## S8Si3Te in R-3m
ML-r2SCAN and r2SCAN+rVV10 results
static dielectric constant: 20.9

## HfPb2O6 (hafnium lead oxide) in Pnma
ML-HSE results
static dielectric constant: 23.1

## ZnInPTe in Pmn21
ML-r²SCAN results
static dielectric constant: 11.8

## PbAl2S4 in Cccm
ML-r²SCAN results
static dielectric constant: 36.4

## BaLaAuSe3 (barium lanthanum gold selenide) in Cmcm
ML-r2SCAN and r2SCAN+rVV10 results
static dielectric constant: 16.5

## HfLaO6Sb in P312
ML-PBE0 results
static dielectric constant: 16.3

## B6Ba7O18Zr in R-3
ML-r²SCAN results
static dielectric constant: 12.3

## Lu3AlO6 (lutetium aluminum oxide) in Cmc21
ML-r2SCAN0 results
static dielectric constant: 12.1

## C2FrO6Sc in C2/c
ML-r²SCAN results
static dielectric constant: 9.0

## CCsFMgO3 in P-62m
ML-r²SCAN results
static dielectric constant: 6.41

## PbHf2O6 (lead hafnium oxide) in Pbcn
ML-r2SCANh results
static dielectric constant: 20.8

## TlAlSe2 (thallium aluminum selenide) in R-3
ML-r²SCAN results
static dielectric constant: 21.9

## Na2Li2ZrO4 (sodium lithium zirconium oxide) in C2/m
ML-HSE results
static dielectric constant: 14.0

## HNaSe in R3m
ML-r2SCANh results
static dielectric constant: 7.5

## Cd8MgS8Te in P-1
ML-r²SCAN results
static dielectric constant: 9.1

## MgCd3S4 in P-6m2
ML-r2SCAN and r2SCAN+rVV10 results
static dielectric constant: 8.4

## GaSeTeTl in Pca21
ML-r2SCAN+rVV10 results
static dielectric constant: 21.4

## C6H4Cl2N2NiO in P2/c
ML-r2SCAN+rVV10 and HSE06 results
static dielectric constant: 4.46

## MgO3S2 in Pnma
ML-r2SCAN0 results
static dielectric constant: 5.84

## NaGaAl2O5 (sodium gallium aluminum oxide) in Ima2
ML-r²SCAN results
static dielectric constant: 9.9

## YCuSnSe3 (yttrium copper tin selenide) in Cmcm
ML-r²SCAN results
static dielectric constant: 53.5

## As5Ir3S2Se3Si2 in P-6m2
ML-r²SCAN results
static dielectric constant: 15.8

## KO4Se in C2/c
ML-r2SCAN and HSE06 results
static dielectric constant: 5.14

## Sc3Ti3CrO12 (scandium titanium chromium oxide) in I-4m2
ML-r²SCAN results
static dielectric constant: 49.6

## BaMgO8SrV2 in R-3m
ML-r²SCAN results
static dielectric constant: 16.0

## Na2Gd2ZrGe2O10 in Pca21
ML-r²SCAN results
static dielectric constant: 12.9

## Ga14O20S in C2
ML-r²SCAN results
static dielectric constant: 11.3

## Ca6RuN5 in P63/mcm
ML-r2SCAN and HSE06 results
static dielectric constant: 14.5

## IrP2 (iridium phosphide) in Pbca
ML-r²SCAN results
static dielectric constant: 21.8

## HgMg2S3 (mercury magnesium sulfide) in Fdd2
ML-r2SCANh results
static dielectric constant: 9.1

## Ba2HfO4 in I4/mmm
ML-r2SCANh results
static dielectric constant: 28.1

## MgAu2F8 in I422
ML-r²SCAN results
static dielectric constant: 4.40